Approximate values from a learned model for real and hypothetical materials (not simulated directly).

GaN covered by amorphous Ga0.8Hf0.2O0.97N0.42 was studied in ML-r2SCAN with hybrid band edges (remark: a learned potential made the glass; this method failed a lab check), where its conduction band offset ΔE_c (positive if lower in the semiconductor) equals 0.44 eV. Within ML-r2SCAN with hybrid band edges, amorphous SnO2 on Ga2AsP (remark: a learned potential made the glass; this method failed a lab check) is found to have a conduction band offset ΔE_c (positive if lower in the semiconductor) of -1.61 eV. Within ML-r2SCAN with hybrid band edges, InGaAs2 covered by amorphous HfxSi1−xO2 (x = 0.6) (remark: a learned potential made the glass; this method failed a lab check) is found to have a conduction band offset ΔE_c (positive if lower in the semiconductor) of 3.50 eV. Within ML-r2SCAN with hybrid band edges, amorphous Nb0.5Sr0.5N1.17 on 4H-SiC (remark: a learned potential made the glass; this method failed a lab check) is found to have a conduction band offset ΔE_c (positive if lower in the semiconductor) of -0.37 eV.